Estimates for ideal, clean interfaces

With ML-r²SCAN+rVV10, we obtain for the Fe (110) [Im$\bar{3}$m]/Co$_2$B (110) [I4/mcm] interface a work of separation of 4.75 J/m².

With ML-r²SCAN+rVV10, we obtain for the VNi$_3$ (101) [I4/mmm]/HfSi (110) [Pnma] interface a work of separation of 4.46 J/m².

With ML-r²SCAN+rVV10, we obtain for the GaP (100) [F$\bar{4}$3m]/Sr$_3$BiN (100) [Pm$\bar{3}$m] interface a work of separation of 1.69 J/m².

With ML-r²SCAN+rVV10, we obtain for Fddd TiGe2(010) on P4/mmm Ba2Nb5O9(001) a work of separation of 1.26 J/m².

Calculations on the ScAl$_3$ (110) [Pm$\bar{3}$m]/CoPt (101) [P4/mmm] interface with ML-r²SCAN+rVV10 yield a work of separation of 3.54 J/m².

With ML-r²SCAN+rVV10, we obtain for C-terminated antiperovskite-type Ti$_3$AlC (001) with a Zn (0001) overlayer (remark: this method has passed no lab check, and failed one on pairs that react) a work of separation of 2.24 J/m².

Calculations on the BaTi$_2$O$_5$ (10$\bar{1}$) [C2]/LaCuOSe (100) [P4/nmm] interface with ML-r²SCAN+rVV10 yield a work of separation of 1.52 J/m².

With ML-r²SCAN+rVV10, we obtain for the NbN (100) [Fm$\bar{3}$m]/In$_4$Sn$_3$O$_{12}$ (01$\bar{1}$) [P$\bar{1}$] interface (remark: this method failed a lab check: work of separation) a work of separation of 2.28 J/m².

With ML-r²SCAN+rVV10, we obtain for I4/mcm Mo2B(001) on Fm-3m Yb(110) a work of separation of 2.33 J/m².

Calculations on Si$_3$N$_4$ (10$\bar{1}$0) (α-silicon nitride type) with a Ca (001) overlayer with ML-r²SCAN+rVV10 (remark: this method failed its lab check) yield a work of separation of 2.82 J/m².

With ML-r²SCAN+rVV10, we obtain for the Co (0001) [P6$_3$/mmc]/CaAl$_4$O$_7$ (100) [C2/c] interface (remark: this method failed a lab check: work of separation) a work of separation of 0.78 J/m².

With ML-r²SCAN+rVV10, we obtain for P63/mmc Lu(0001) on P-3m1 CaMg2N2(10-11) (remark: this method failed a lab check: work of separation) a work of separation of 1.5 J/m².